Machine-learning estimates for possibly hypothetical materials (not calculations).

crystal	theory	remark	result
Hg$_{0.6875}$Zn$_{0.1875}$Cd$_{0.125}$S$_{0.0625}$Te$_{0.9375}$/Hg$_{x}$Zn$_{1-x}$Te (x = 0.4375) interface, (001) orientation, at the in-plane lattice constant of CdS$_{0.3125}$Te$_{0.6875}$	ML-HSE06+SOC	this method failed a lab check	valence band offset of Hg$_{0.6875}$Zn$_{0.1875}$Cd$_{0.125}$S$_{0.0625}$Te$_{0.9375}$ with respect to Hg$_{0.4375}$Zn$_{0.5625}$Te 0.10 eV
Ge/Al$_{x}$Ga$_{1-x}$As (x = 0.4375) interface, (001) orientation, at the in-plane lattice constant of Al$_{0.1875}$Ga$_{0.8125}$P	ML-HSE06+SOC	this method failed a lab check	valence band offset of Ge with respect to Al$_{0.4375}$Ga$_{0.5625}$As 0.92 eV
GaN/In0.375Al0.5Ga0.125N on In0.125Ga0.875N(10−10)	ML-HSE06+SOC	this method failed a lab check	valence band offset of GaN with respect to In$_{0.375}$Al$_{0.5}$Ga$_{0.125}$N 0.03 eV
GaAs$_{1-x}$Sb$_{x}$ (x = 0.5625)/In$_{0.1875}$Al$_{0.8125}$As$_{0.6875}$Sb$_{0.3125}$ interface, (001) orientation, at the in-plane lattice constant of GaSb	ML-HSE06+SOC	this method failed a lab check	valence band offset of GaAs$_{0.4375}$Sb$_{0.5625}$ with respect to In$_{0.1875}$Al$_{0.8125}$As$_{0.6875}$Sb$_{0.3125}$ 0.47 eV
Si$_{0.5625}$Ge$_{0.3125}$Sn$_{0.125}$/Si$_{1-x}$Ge$_{x}$ (x = 0.875) interface, (110) orientation, at the in-plane lattice constant of GaAs	ML-HSE06+SOC	this method failed a lab check	valence band offset of Si$_{0.5625}$Ge$_{0.3125}$Sn$_{0.125}$ with respect to Si$_{0.125}$Ge$_{0.875}$ -0.17 eV
Cd$_{0.0625}$Mg$_{0.9375}$Se$_{0.75}$Te$_{0.25}$/Hg$_{x}$Mg$_{1-x}$Se (x = 0.3125) interface, (001) orientation, at the in-plane lattice constant of GaSb	ML-HSE06+SOC	this method failed a lab check	valence band offset of Cd$_{0.0625}$Mg$_{0.9375}$Se$_{0.75}$Te$_{0.25}$ with respect to Hg$_{0.3125}$Mg$_{0.6875}$Se -0.01 eV
In0.9375Ga0.0625As0.3125P0.6875/Cd0.875Mg0.125S0.875Se0.125 on Zn0.625Cd0.375Se(001)	ML-HSE06+SOC	this method failed a lab check	valence band offset of In$_{0.9375}$Ga$_{0.0625}$As$_{0.3125}$P$_{0.6875}$ with respect to Cd$_{0.875}$Mg$_{0.125}$S$_{0.875}$Se$_{0.125}$ 1.16 eV
GaSb/In0.5Al0.25Ga0.25As on GaSb(001)	ML-HSE06+SOC	this method failed a lab check	valence band offset of GaSb with respect to In$_{0.5}$Al$_{0.25}$Ga$_{0.25}$As 0.54 eV